Estimates, from a fitted model

For each compound: ML-estimated E_g [eV]; ML-estimated energy of formation [eV/atom]
Tc1.8Zr0.2O7 2.85 -1.5
SnBr1.8I0.2 3.10 -0.8
ordered BeZnGa2Se4.5S0.5 2.94 -0.9
PbSb2GeO8 3.38 -1.6
LiFeC3O8 2.80 -1.7
CaAl1.5Fe0.5Si2O8 (P-1) 3.79 -3.2
Zn2BaO2 2.56 -1.9
TbFeS3 0.78 -1.5
Ge0.61TeIn0.39 0.62 -0.25
CaHg2P2 0.92 -0.49
SrNaAsSe3 2.00 -1.1
InO6AsSr2 3.93 -2.5
Bi4F2O5 3.01 -1.6
CsGeBiS0.3Se3.7 1.45 -0.64
KIn5O8 3.20 -1.9
CuIn0.9Al0.1Se2 1.11 -0.55
CsGaI4 3.04 -1.0
Cs0.59Rb0.41SnI3 1.40 -1.0
Sn0.04Ti0.96O2 3.21 -3.2
K2In4Te7 1.43 -0.64
Li2Ga2SiS6 4.07 -1.1
Rb4As9S9 2.13 -0.58
Ti2Cd9B6O22 3.36 -2.2
Ga1.2Rh1.8Se8 (R-3) 0.98 -0.48
CsSnCl0.2Br2.8 1.85 -1.4
Ga4Cr11As4F16 2.40 -1.9
KAlSe2 3.54 -1.4
KCe2NaSe4 2.27 -2.0
ZnB2O4 (zinc metaborate) 6.36 -2.5
ScC0.03N0.97 1.12 -2.1
Tl2KSbS3 (P21/c) 1.95 -0.60
La2Te2IO9 3.70 -2.2